1. Al(100)/CsN<sub>3</sub>(100): ML-r2SCAN+rVV10 with HSE06 band edges (remark: this method failed a lab check) electron injection barrier 1.9 eV
2. V<sub>2</sub>GaC(0001)/MgMoN<sub>2</sub>(0001): ML-r2SCAN+rVV10 with HSE06 band edges (remark: this method failed a lab check) electron injection barrier 1.5 eV
3. CoGe(001)/SrS(100): ML-r2SCAN+rVV10 with HSE06 band edges (remark: this method failed a lab check) electron injection barrier 1.1 eV
4. Sc<sub>5</sub>Ge<sub>3</sub>(0001)/Y<sub>3</sub>TaO<sub>7</sub>(110): ML-r2SCAN+rVV10 with HSE06 band edges (remark: this method failed a lab check) electron injection barrier 0.6 eV
5. Au(110)/YAs(111)A (F-43m): ML-r2SCAN+rVV10 with HSE06 band edges (remark: this method failed a lab check) electron injection barrier 1.0 eV
6. P-3m1 Ag2F(10-10) on Fm-3m NiO(100): ML-r2SCAN+rVV10 with HSE06 band edges (remark: this method failed a lab check) electron injection barrier 3.0 eV
7. YPd<sub>3</sub>(110)/AuI(001): ML-r2SCAN+rVV10 with HSE06 band edges (remark: this method failed a lab check) electron injection barrier 1.3 eV
8. Th(111)/Si(111): ML-r2SCAN+rVV10 with HSE06 band edges (remark: this method failed a lab check) electron injection barrier 0.4 eV
9. TaO<sub>2</sub>(100)/In<sub>4</sub>Sn<sub>3</sub>O<sub>12</sub>(001): ML-r2SCAN+rVV10 with HSE06 band edges (remark: this method failed a lab check) electron injection barrier -0.7 eV
10. RuAl(110)/CdTe(110): ML-r2SCAN+rVV10 with HSE06 band edges (remark: this method failed a lab check) electron injection barrier 0.0 eV
11. Rh(111)/CaMg<sub>2</sub>Sb<sub>2</sub>(10-11): ML-r2SCAN+rVV10 with HSE06 band edges (remark: this method failed a lab check) electron injection barrier 0.5 eV
12. P63/mmc C(0001) on Fm-3m CeO2(110): ML-r2SCAN+rVV10 with HSE06 band edges (remark: this method failed a lab check) electron injection barrier 2.0 eV
13. C2/m TaTe2(20-1) on F-43m ZnS(110): ML-r2SCAN+rVV10 with HSE06 band edges (remark: this method failed a lab check) electron injection barrier 1.7 eV
14. I4/mmm MoSi2(001) on Fm-3m CaS(100): ML-r2SCAN+rVV10 with HSE06 band edges (remark: this method failed a lab check) electron injection barrier 1.3 eV
15. I41md NbAs(001) on I-42m Cu2ZnGeSe4(001): ML-r2SCAN+rVV10 with HSE06 band edges (remark: this method failed a lab check) electron injection barrier 0.3 eV
16. Pm-3m PrB6(111) on I4/mcm TlInSe2(211): ML-r2SCAN+rVV10 with HSE06 band edges (remark: this method failed a lab check; 4f levels left out) electron injection barrier 0.0 eV
17. HfB<sub>2</sub>(0001)/BaZnF<sub>4</sub>(010): ML-r2SCAN+rVV10 with HSE06 band edges (remark: this method failed a lab check) electron injection barrier 0.9 eV
18. Hf(10-11)/TiCoSb(110): ML-r2SCAN+rVV10 with HSE06 band edges (remark: this method failed a lab check) electron injection barrier 0.5 eV
19. Cu(111)/Ba<sub>3</sub>V<sub>2</sub>O<sub>8</sub>(01-15), lattice match 3: ML-r2SCAN+rVV10 with HSE06 band edges (remark: this method failed a lab check) electron injection barrier 1.2 eV
20. Ta<sub>2</sub>B(101)/K<sub>2</sub>SO<sub>4</sub>(001): ML-r2SCAN+rVV10 with HSE06 band edges (remark: this method failed a lab check) electron injection barrier 1.7 eV
21. Fd-3m LiZn(100) on Fm-3m Li3Sb(110), fit 2: ML-r2SCAN+rVV10 with HSE06 band edges (remark: this method failed a lab check) electron injection barrier 0.4 eV
22. ZrB<sub>12</sub>(110)/InBr(010), lattice match 2: ML-r2SCAN+rVV10 with HSE06 band edges (remark: this method failed a lab check) electron injection barrier 0.7 eV
23. Fm-3m Ag(100) on Cmc21 Ca3Ti2O7(100): ML-r2SCAN+rVV10 with HSE06 band edges (remark: this method failed a lab check) electron injection barrier 1.1 eV
24. Pm-3m TaIr3(100) on P63/mmc AgAlO2(10-10): ML-r2SCAN+rVV10 with HSE06 band edges (remark: this method failed a lab check) electron injection barrier 0.9 eV